Fd-3m TiW(110) [bcc (110)] on P63mc ZnO(10-10) by ML-r²SCAN+rVV10 with HSE06 band edges (remark: this method failed a lab check) => Schottky barrier to the conduction band -0.15 eV
orthorhombic Sr2Si(001) covered by orthorhombic CoGe2(110) by ML-r²SCAN+rVV10 with HSE06 band edges (remark: this method failed a lab check) => Schottky barrier to the conduction band 0.49 eV
tetragonal NiSi3P4(100) covered by cubic LaNi2(110) by ML-r²SCAN+rVV10 with HSE06 band edges (remark: this method failed a lab check) => Schottky barrier to the conduction band 0.48 eV
tetragonal ZnSnP2(110) covered by tetragonal NbPd3(001) by ML-r²SCAN+rVV10 with HSE06 band edges (remark: this method failed a lab check) => Schottky barrier to the conduction band 0.88 eV
cubic Ge(100) covered by cubic Ba3SnO(100) by ML-r²SCAN+rVV10 with HSE06 band edges (remark: this method failed a lab check) => Schottky barrier to the conduction band 0.69 eV
cubic GeTe(111) covered by cubic TiN(100) by ML-r²SCAN+rVV10 with HSE06 band edges (remark: this method failed a lab check) => Schottky barrier to the conduction band -0.01 eV
C2/m Ni3Sn4(001) on Pm-3m KHgF3(100) by ML-r²SCAN+rVV10 with HSE06 band edges (remark: this method failed a lab check) => Schottky barrier to the conduction band 0.20 eV
I4/mcm Nb5Si3(101) on Cmc21 K2Se3(010) by ML-r²SCAN+rVV10 with HSE06 band edges (remark: this method failed a lab check) => Schottky barrier to the conduction band 0.25 eV
M'-type GdTaO4(001) covered by face-centered cubic Pt(110) by ML-r²SCAN+rVV10 with HSE06 band edges (remark: this method failed a lab check; 4f levels left out) => Schottky barrier to the conduction band 2.09 eV
orthorhombic Si2N2O(010) covered by hexagonal MoC(10-10) by ML-r²SCAN+rVV10 with HSE06 band edges (remark: this method failed a lab check) => Schottky barrier to the conduction band 3.99 eV
cubic ZnTe(110) covered by cubic TiN(100), fit 2 by ML-r²SCAN+rVV10 with HSE06 band edges (remark: this method failed a lab check) => Schottky barrier to the conduction band 0.83 eV
tetragonal BaS3(001) covered by cubic CoSi2(111) by ML-r²SCAN+rVV10 with HSE06 band edges (remark: this method failed a lab check) => Schottky barrier to the conduction band 0.98 eV
cuprite Cu2O(110) covered by hexagonal AuSn(10-11) by ML-r²SCAN+rVV10 with HSE06 band edges (remark: this method failed a lab check) => Schottky barrier to the conduction band 0.96 eV
tetragonal K2MgH4(001) covered by hexagonal TaSi2(10-10), fit 2 by ML-r²SCAN+rVV10 with HSE06 band edges (remark: this method failed a lab check) => Schottky barrier to the conduction band 1.09 eV
Pmmn CuTe(001) on I4/mmm Ba2SnO4(001) by ML-r²SCAN+rVV10 with HSE06 band edges (remark: this method failed a lab check) => Schottky barrier to the conduction band 3.44 eV
monoclinic ZrSe3(001) covered by hexagonal NiAs(10-10) by ML-r²SCAN+rVV10 with HSE06 band edges (remark: this method failed a lab check) => Schottky barrier to the conduction band 0.27 eV
t-ZrO2(100) covered by hexagonal Pt2B(10-10), fit 2 by ML-r²SCAN+rVV10 with HSE06 band edges (remark: this method failed a lab check) => Schottky barrier to the conduction band 2.15 eV
orthorhombic Sn2S3(001) covered by hexagonal Hf(0001) by ML-r²SCAN+rVV10 with HSE06 band edges (remark: this method failed a lab check) => Schottky barrier to the conduction band 0.57 eV
rock-salt NiO(100) covered by rhombohedral Y2C(0001) by ML-r²SCAN+rVV10 with HSE06 band edges (remark: this method failed a lab check) => Schottky barrier to the conduction band 2.29 eV
Pm-3m LaCd(100) on F-43m BeTe(110), fit 2 by ML-r²SCAN+rVV10 with HSE06 band edges (remark: this method failed a lab check) => Schottky barrier to the conduction band 0.96 eV
tetragonal TlInTe2(211) covered by tetragonal HfSiS(001) by ML-r²SCAN+rVV10 with HSE06 band edges (remark: this method failed a lab check) => Schottky barrier to the conduction band 0.50 eV
R-3m SrSn2As2(0001) on P63mc CdS(10-10) by ML-r²SCAN+rVV10 with HSE06 band edges (remark: this method failed a lab check) => Schottky barrier to the conduction band 0.28 eV
rhombohedral AlF3(0001) covered by rutile-type RuO2(101) by ML-r²SCAN+rVV10 with HSE06 band edges (remark: this method failed a lab check) => Schottky barrier to the conduction band 4.81 eV
GaSe(0001) [P6_3/mmc] covered by hexagonal PtSb(10-10) by ML-r²SCAN+rVV10 with HSE06 band edges (remark: this method failed a lab check) => Schottky barrier to the conduction band 0.90 eV
monoclinic ScAl3N4(010) [wurtzite (11-20)] covered by rhombohedral PdCoO2(0001) by ML-r²SCAN+rVV10 with HSE06 band edges (remark: this method failed a lab check) => Schottky barrier to the conduction band 2.78 eV
Im-3m Nb(100) on Cmc21 SrBi2Ta2O9(110) by ML-r²SCAN+rVV10 with HSE06 band edges (remark: this method failed a lab check) => Schottky barrier to the conduction band 0.33 eV
Fm-3m Ir(111) on P-3m1 Ge2Sb2Te5(0001) by ML-r²SCAN+rVV10 with HSE06 band edges (remark: this method failed a lab check) => Schottky barrier to the conduction band 0.09 eV
tetragonal Ga2AsP(100) [zincblende (110)] covered by tetragonal Ti5Te4(110) by ML-r²SCAN+rVV10 with HSE06 band edges (remark: this method failed a lab check) => Schottky barrier to the conduction band 1.05 eV
Pm-3m TaIr3(111) on Aea2 Si2CN4(100) by ML-r²SCAN+rVV10 with HSE06 band edges (remark: this method failed a lab check) => Schottky barrier to the conduction band 3.36 eV
trigonal SrMg2Sb2(0001) covered by rhombohedral SrSn2As2(0001), fit 2 by ML-r²SCAN+rVV10 with HSE06 band edges (remark: this method failed a lab check) => Schottky barrier to the conduction band 0.90 eV
rhombohedral RbSmSe2(10-14) covered by fcc Ni(100) by ML-r²SCAN+rVV10 with HSE06 band edges (remark: this method failed a lab check; 4f levels left out) => Schottky barrier to the conduction band 0.56 eV
rhombohedral AgInO2(01-12) covered by cubic ThN(100) by ML-r²SCAN+rVV10 with HSE06 band edges (remark: this method failed a lab check) => Schottky barrier to the conduction band -0.24 eV